BaO6PSb (space group P-31c) by ML-r2SCAN -> highest infrared-active longitudinal optical mode frequency 844 1/cm
O13P2TiW2 (space group P21) by ML-r2SCAN+U and HSE06 -> highest infrared-active longitudinal optical mode frequency 1278 1/cm
Cl6KRb5 (space group C2/m) by ML-r2SCAN and r2SCAN+rVV10 -> highest infrared-active longitudinal optical mode frequency 188 1/cm
AlBH4 (space group F-43m) by ML-r2SCAN and r2SCAN+rVV10 -> highest infrared-active longitudinal optical mode frequency 2529 1/cm
NaSb (space group P212121) by ML-r2SCAN -> highest infrared-active longitudinal optical mode frequency 184 1/cm
Gd5O12W2 (space group P1) by ML-r2SCAN+U and HSE06 -> highest infrared-active longitudinal optical mode frequency 777 1/cm
Ag2K3P3S9Se (space group Fmm2) by ML-r2SCAN and r2SCAN+rVV10 -> highest infrared-active longitudinal optical mode frequency 616 1/cm
BaKO4Sb (space group P212121) by ML-r2SCAN -> highest infrared-active longitudinal optical mode frequency 779 1/cm
BCsNa2O3 (space group Pmmn) by ML-r2SCAN -> highest infrared-active longitudinal optical mode frequency 1319 1/cm
Pt4TiS4 (space group P-1) by ML-r2SCAN -> highest infrared-active longitudinal optical mode frequency 444 1/cm
CuGa5S8 (space group P-62m) by ML-r2SCAN and r2SCAN+rVV10 -> highest infrared-active longitudinal optical mode frequency 428 1/cm
aluminum niobate (space group C2/c) by ML-r2SCAN -> highest infrared-active longitudinal optical mode frequency 928 1/cm
Br11Cd2Cs2PdTl (space group C2) by ML-r2SCAN+rVV10 and r2SCAN -> highest infrared-active longitudinal optical mode frequency 231 1/cm
Be2CaO8V2 (space group I41cd) by ML-r2SCAN+U and HSE06 -> highest infrared-active longitudinal optical mode frequency 1073 1/cm
Mn2CrO4 (space group I4/mmm) by ML-r2SCAN+U and HSE06 -> highest infrared-active longitudinal optical mode frequency 724 1/cm
Ca2SSe (space group P4/nmm) by ML-r2SCAN+rVV10 and r2SCAN -> highest infrared-active longitudinal optical mode frequency 334 1/cm